Machine-learning estimates, not calculations

At the ML-estimated HSE06 level, the complex formed by an interstitial vanadium atom and a substitutional aluminum impurity at the silicon site in quartz (SiO2) (No. 154) shows an E_bind (Al_Si^{-} + vanadium_i^{0} → (Al_Si–vanadium_i)^{-}, positive means attraction) of 0.33 eV.

At the estimated HSE06 level, a single Mn atom replacing Al next to the Ca-on-Al substitution in alpha-Al2O3 (R-3c) (remark: shallow levels aren't counted) shows a distance of the +2/+1 level below the conduction band of 7.67 eV.

At the estimated HSE06 level, a S_C substitution paired with a Mn atom at an interstitial site in 4H-SiC (remark: shallow levels aren't counted) shows a +1/0 level, VBM-referenced of 2.79 eV.

At the ML-HSE06 level, Mg substituting for C as a nearest neighbour of an extra Na atom between lattice sites in cubic diamond (C) shows a binding energy associated with Mg_C(-1) + Na_i(+1) → Mg_C–Na_i(0) of 2.76 eV.

At the surrogate HSE06 level, fluorine in place of one selenium atom paired with substitutional silicon on the tungsten sublattice in 2H-WSe2 shows a E_B (neutral) of 1.5 eV.

At the estimated HSE06 level, C occupying one Ce site and the O interstitial on neighbouring sites in ceria (CeO2) (Fm-3m) shows a neutral-state association energy of 0.85 eV.

According to surrogate HSE06, a single O atom replacing F and the Lu-on-Ca substitution on neighbouring sites in fluorite CaF2 has a binding energy (positive if they attract) (Lu_Ca(+1) + O_F(0) → Lu_Ca–O_F(+1)) of 0.11 eV.

According to ML-HSE06, the Mn-on-Zr substitution adjacent to F substituting for O in monoclinic ZrO2 (P21/c) has a charge-neutral pair binding energy of 3.5 eV.

According to estimated HSE06, Al on Zn's site next to Te on O's site in wurtzite ZnO has a binding energy (positive if they attract) (Fermi level at mid-gap) of -0.04 eV.

At the ML-HSE06 level, Ge at a site normally held by Ga and one Zr atom in place of a host Ga atom side by side in wurtzite GaN (P63mc) shows a binding energy (positive if they attract) (Ge_Ga(+1) + Zr_Ga(+1) → Ge_Ga–Zr_Ga(+2)) of -0.42 eV.

According to ML-predicted HSE06, a single Au atom replacing Si immediately neighbouring Co at an interstitial site in diamond cubic Si (Fd-3m) has a binding energy (positive if they attract) (between neutral defects) of 1.45 eV.

According to surrogate HSE06, the N_B-S_N pair in h-BN (P63/mmc) has a binding energy for E_F pinned at mid-gap of 1.46 eV.